Surrogate-model predictions

At the ML-predicted DFT-HSE06 level, a complex of Lu replacing Hf and Mn in an interstitial position in polar orthorhombic HfO2 (Pca21) (remark: shallow levels aren't counted) shows a transition level above valence band (0/-1) of 3.87 eV.